Values estimated by a neural network (not calculations):

Calculations on Ti3Au deposited on GaN(10-10) with ML-r2SCAN with HSE06 band edges (remark: this method failed a lab check) yield an n-type Schottky barrier of 0.68 eV. Calculations on H in an interstitial position in MgSnO3 (magnesium metastannate) (R3c) with ML-HSE (remark: further charges may be stable) yield a (+/0) defect level above the top of the valence band of 4.11 eV. Calculations on amorphous Si79La21 oxynitride with 12% N with ML-r²SCAN (remark: a learned potential made the glass) yield a ΔE_form of -2.82 eV per atom. With ML-r2SCAN+rVV10, we obtain for Sc2Te2S (P-1) a conduction-band effective mass of 0.72 mₑ. With ML-r²SCAN, we obtain for FeAgB2 (P3m1) a compression modulus of 173 GPa. Calculations on the (1 1 0) face of KRu2Sb2 (I4/mmm) with ML-r2SCAN+rVV10 yield a workfunction of 3.62 eV. Calculations on Mg3BeS4 (P-43m) with ML-r²SCAN yield a r2SCAN high-frequency relative permittivity of 4.04. Calculations on LaS on Ga2AsP(001) with ML-r²SCAN yield an energy per unit interface area of 0.45 J/m^2. With ML-r2SCAN+rVV10 with HSE06 band edges, we obtain for an Al(110) contact to WSSe monolayer (S side down) (remark: this method failed a lab check) an n-type Schottky barrier of 0.31 eV. Calculations on the (0 0 1) face of PdV6Au6Zn3 (P4/mmm) with ML-r²SCAN yield a surface energy per unit area of 1.08 J/m^2. With ML-r2SCAN+rVV10, we obtain for NiV2Se5 (Cmcm) a plasma frequency of 1.06 eV. With ML-r2SCAN+rVV10, we obtain for the (0 0 1) face of B15Te15H2Br4 (C2/c) (from the bulk band edges) a valence band maximum below the vacuum level of 5.59 eV.